ML-r²SCAN+rVV10 predicts that Cmcm ScSi(010) on P4/mmm MnGa(110), fit 3 (remark: this method failed a lab check) has a work of separation per unit area of 2.1 J/m².

ML-r²SCAN+rVV10 gives GaS(0001) deposited on Na2HgO2(001) (remark: this method failed a lab check) a work of separation per unit area of 0.3 J/m².

ML-r²SCAN+rVV10 gives InGaAs2(100) [zincblende (110)] deposited on Bi2In4S9(001) (remark: this method failed a lab check) a work of separation per unit area of 0.8 J/m².

ML-r²SCAN+rVV10 gives triclinic HfZrO4(001) [baddeleyite (001)] deposited on BaS3(100), fit 2 (remark: this method failed a lab check) a work of separation per unit area of 0.9 J/m².

ML-r²SCAN+rVV10 predicts that Pm-3m NdHg(111) on P63/mmc Re(0001) (remark: this method failed a lab check) has a work of separation per unit area of 2.8 J/m².

ML-r²SCAN+rVV10 gives hexagonal MoTe2(0001) deposited on LuMg(100) (remark: this method failed a lab check) a work of separation per unit area of 1.4 J/m².

ML-r²SCAN+rVV10 predicts that CaO(100) deposited on BAsO4(100) (remark: this method failed a lab check) has a work of separation per unit area of 0.3 J/m².

ML-r²SCAN+rVV10 predicts that Y2BiO2(001) deposited on Pt3Ge2(101), fit 3 (remark: this method failed a lab check) has a work of separation per unit area of 3.0 J/m².

ML-r²SCAN+rVV10 predicts that P63/mmc Ru(0001) on Fd-3m MgCu2(100), fit 4 (remark: this method failed a lab check) has a work of separation per unit area of 3.6 J/m².

ML-r²SCAN+rVV10 gives MnGa(110) deposited on MgTe2(100) (remark: this method failed a lab check) a work of separation per unit area of 1.1 J/m².

ML-r²SCAN+rVV10 predicts that TiN(100) deposited on ThP(100) (remark: this method failed a lab check) has a work of separation per unit area of 1.2 J/m².

ML-r²SCAN+rVV10 predicts that CaTe(100) deposited on cubic TaN(100) (remark: this method failed a lab check) has a work of separation per unit area of 0.8 J/m².

ML-r²SCAN+rVV10 gives Pd(110) deposited on TiAl3(101) (remark: this method failed a lab check) a work of separation per unit area of 5.2 J/m².

ML-r²SCAN+rVV10 gives Pm-3m TiRu(100) on Pnma Cd2GeAs4(100) (remark: this method failed a lab check) a work of separation per unit area of 3.1 J/m².

ML-r²SCAN+rVV10 gives AuZn(100) deposited on BaAgSb(0001) (remark: this method failed a lab check) a work of separation per unit area of 1.1 J/m².

ML-r²SCAN+rVV10 predicts that AlInAs2(112) [zincblende (110)] deposited on Mg2SiO4(010) (remark: this method failed a lab check) has a work of separation per unit area of 1.1 J/m².